We used a machine-learned model to estimate what the named method would give for every value below; these are not calculations or measurements. Some random noise has been added.

The ML-predicted HSE06 number for the sequential binding energy (energy with which the preformed neutral cluster holds one further neutral interstitial) of a monovacancy with four In substituted in its first shell in germanium with an interstitial Fe atom attached is 1.4 eV.
For a system consisting of Re at a site normally held by Si and one As atom in place of a host Si atom side by side in SiGe (F-43m) (remark: all defects neutral), the ML-predicted HSE06 binding energy is about 1.2 eV.
With ML-predicted HSE06, the binding energy (separated minus paired, all defects neutral) for interstitial Au adjacent to B at a site normally held by Si in SiGe, ordered as zinc blende (the real alloy is random) is 0.8 eV.
When an extra Co atom between lattice sites attached to the vacancy-dopant cluster SV in silicon is treated with ML-predicted HSE06, the neutral-interstitial binding energy is 3.5 eV.
For the Hf interstitial as a nearest neighbour of the As_Ge substitutional defect in SiGe, ML-predicted HSE06 gives the complex binding energy (sum of the two neutral formation energies minus that of the neutral pair) as about 0.3 eV.
For the nearest-neighbour configuration of the Y-on-Ge substitution and one Bi atom in place of a host Si atom in SiGe (F-43m), ML-predicted HSE06 gives the binding energy (neutral pair relative to its separate neutral parts, positive if bound) as 2.1 eV.
For the binding energy (separated minus paired, all defects neutral) of Pt on the Si sublattice and Sr on the Si sublattice in adjacent positions in the silicon lattice, ML-predicted HSE06 yields 1.6 eV.
In the case of Na at an interstitial site with the Ti interstitial as its nearest neighbour in Ge, the neutral complex binding energy from ML-predicted HSE06 is 0.9 eV.
As for substitutional Ba on the Ge site and Ga on the Ge sublattice in adjacent positions in the SiGe, ordered as zinc blende (the real alloy is random) lattice (remark: all defects neutral), the pair binding energy with ML-predicted HSE06 comes out at about 0.6 eV.
[ML-predicted HSE06] The binding energy (separated minus paired, all defects neutral) for a single Pt atom replacing Si next to Y occupying one Si site in SiGe, ordered as zinc blende (the real alloy is random) is 1.2 eV.
The incremental binding energy (separate cluster and interstitial minus the combined complex, all neutral) that ML-predicted HSE06 assigns to one Na atom in an interstitial position trapped by a vacancy with three P on neighbouring lattice sites in Si is 2.9 eV.
The ML-predicted HSE06 data give the neutral-interstitial binding energy for an interstitial Hf atom trapped by a monovacancy with two Sn substituted in its first shell in Si as 2.7 eV.
Here the incremental interstitial binding energy for a vacant site bordered by four Sn in substitutional positions in Ge (Fd-3m) after capturing vanadium at an interstitial site (remark: all defects neutral) is given by ML-predicted HSE06 as 2.45 eV.
Estimated sequential binding energy (energy with which the preformed neutral cluster holds one further neutral interstitial) for a dopant-vacancy complex of composition Si3V in Ge with a single Zr interstitial attached (ML-predicted HSE06): 3.02 eV.
Within the ML-predicted HSE06 approximation, the binding energy (cost of moving the two defects far apart, all species neutral) for SiGe with one vanadium atom in an interstitial position sitting right next to Zr at a site normally held by Si takes the value 1.36 eV.
Modelling an extra Fe atom between lattice sites with the Mn interstitial as its nearest neighbour in SiGe, ordered as zinc blende (the real alloy is random) with ML-predicted HSE06, one finds that the neutral binding energy (referenced to the two isolated neutral defects, positive if pairing is favoured) is about 1.5 eV.
In the case of the defect in Ge made by adding the Al interstitial to a complex of one vacancy and four Bi on adjoining lattice sites, the attachment energy (one extra neutral interstitial joining a neutral cluster, positive if bound) from ML-predicted HSE06 is 1.2 eV.
